Machine-learning estimates, not calculations

estimated r2SCAN+rVV10 predicts that Ti2GaC(0001)/VRh3(100) has a work of separation of 5.52 J/m2. estimated r2SCAN+rVV10 gives BaTe2(101)/InN(10-10) a work of separation of 1.46 J/m2. estimated r2SCAN+rVV10 gives ZrSi2(010)/SrH2(100) (remark: this method failed a lab check: work of separation) a work of separation of 1.97 J/m2. estimated r2SCAN+rVV10 gives TbMg(111)/Pt3Si(110) a work of separation of 4.06 J/m2. estimated r2SCAN+rVV10 gives Cmcm ScGe(010) on Pnma Ru2Si(100) a work of separation of 4.03 J/m2. estimated r2SCAN+rVV10 gives Cu(111)/KBrO3(11-20) (remark: this method failed a lab check: work of separation) a work of separation of 0.7 J/m2. estimated r2SCAN+rVV10 gives the BaO(110)–Ir(111) interface (remark: this method failed a lab check: a work of adhesion's change between two substrates) a work of separation of 1.21 J/m2. estimated r2SCAN+rVV10 gives ErMg(100)/YB12(100) a work of separation of 3.84 J/m2. estimated r2SCAN+rVV10 predicts that Cu15Si4(100)/ZnF2(100) (remark: this method failed a lab check: work of separation) has a work of separation of 0.77 J/m2. estimated r2SCAN+rVV10 predicts that P-3m1 CaZn2As2(10-11) on P-3m1 La2O2S(01-11) has a work of separation of 1.17 J/m2. estimated r2SCAN+rVV10 predicts that P-3m1 Sc2C(0001) on Cmcm InI(010) (remark: this method failed a lab check: work of separation) has a work of separation of 1.68 J/m2. estimated r2SCAN+rVV10 predicts that NdGa2(10-11)/MnAl(001) has a work of separation of 2.85 J/m2.